Properties predicted by machine learning for materials that may not exist (not first-principles results).

AuTi2F12 in P-1 by ML-r²SCAN+rVV10 and HSE06 → electronic permittivity 2.81
Sr2Co(AsO4)2 in P21/c by ML-r²SCAN+U and HSE06 → electronic permittivity 2.93
GaPSe4 in C2/m by ML-r²SCAN+rVV10 and PBEsol+U → electronic permittivity 8.4
LiTaGa4Sb2O12 in R3c by ML-DFT (r2SCAN) → electronic permittivity by r2SCAN 4.16
Ca5La2HfZrN8 in Ama2 by ML-DFT (r2SCAN) → electronic permittivity 6.85
Sr2Si2Sb3As in C2 by ML-r²SCANh → electronic permittivity 10.4
Li4HfTiO6 in C2/c by ML-DFT (r2SCAN) → electronic permittivity by r2SCAN 4.00
YInAl2O6 in Pmc2_1 by ML-DFT (r2SCAN) → electronic permittivity 3.89
Tl2PdScF7 in Imm2 by ML-hybrid DFT (HSE06) → electronic permittivity 2.81
W3Mo2O15 in R3c by ML-HSE06, on the structure from r²SCAN → electronic permittivity in HSE06 4.29
AlGe2P in Pmm2 by ML-hybrid DFT (HSE06) → electronic permittivity 10.7
Sr2AlRuO6 in R-3m by ML-DFT (r2SCAN) → electronic permittivity by r2SCAN 5.63
BaC2O2N2 in R-3c by ML-hybrid DFT (HSE06) → electronic permittivity 2.89
LiPbTiCO6 in Pc by ML-hybrid DFT (HSE06) → electronic permittivity 4.38
NaMgCl3 in R-3 by ML-DFT (r2SCAN) → electronic permittivity by r2SCAN 2.58
Ba2MgAsP in Cmc2_1 by ML-hybrid DFT (HSE06) → electronic permittivity 7.54
Rb6YNp3O6F12 in P31c by ML-DFT (r2SCAN) → electronic permittivity 2.66
Al2Fe4Ge3O12 in P1 by ML-hybrid DFT (HSE06) → electronic permittivity 3.70
Mg3Be2P3F in P2_1/m by ML-hybrid DFT (HSE06) → electronic permittivity 7.07
AgZnGaF6 in P-31c by ML-DFT (r2SCAN) → electronic permittivity 2.34
MgSi7P10 in P1 by ML-DFT (r2SCAN) → electronic permittivity 10.0
NaLaSe2 in R-3m by ML-DFT (r2SCAN) → electronic permittivity by r2SCAN 5.36
brucite-type ferrous hydroxide by ML-hybrid DFT (HSE06) → electronic permittivity 3.09
C11H18N2Sn in P-1 by ML-hybrid DFT (HSE06) → electronic permittivity 2.85
Ta2Ir2GaSb in I-42d by ML-hybrid DFT (HSE06) → electronic permittivity 15.8
SrSnTeO6 in P-31c by ML-DFT (r2SCAN) → electronic permittivity 3.23
Ag2Ac2TeS3 in C2 by ML-DFT (r2SCAN) → electronic permittivity 7.16
SrRbCrF6 in C2 by ML-hybrid DFT (HSE06) → electronic permittivity 2.02
Ba9Sr14Sn8Se7S25 in P-1 by ML-r²SCAN and r²SCAN+rVV10 → electronic permittivity 5.64
Bi(PF6)F2 in P2_1/m by ML-hybrid DFT (HSE06) → electronic permittivity 2.27
lithium iron silicate in Pnma by ML-DFT (r2SCAN) → electronic permittivity by r2SCAN 3.09
Ag2BeSiSe4 in I-4 by ML-DFT (r2SCAN) → electronic permittivity by r2SCAN 6.85